These calculated values have been blurred a little, so none is exact

At the approximate HSE06 level, a lanthanum–calcium defect pair (LaZr–CaZr) in m-zirconia (remark: the host may rearrange around Ca_Zr–La_Zr(+2); the host may rearrange around Ca_Zr–La_Zr(0)) shows a transition level above valence band (+2/0) of 0.52 eV.
According to approximate HSE06, a nitrogen–magnesium defect pair (NO–MgTi) in anatase (titanium dioxide) has a transition level above valence band (+2/0) of 2.67 eV.
According to approximate HSE06, a hafnium–carbon defect pair (HfAl–CO) in α-alumina (space group R$\bar{3}$c) has a transition level above valence band (+2/+1) of 2.91 eV.
According to approximate HSE06, a vacancy–magnesium defect pair (VGa–MgZn) in IGZO (InGaZnO$_{4}$) (space group P2/m) (ordered alloy) (remark: the host may rearrange around Mg_Zn–v_Ga(0)) has a transition level above valence band (0/-3) of 1.82 eV.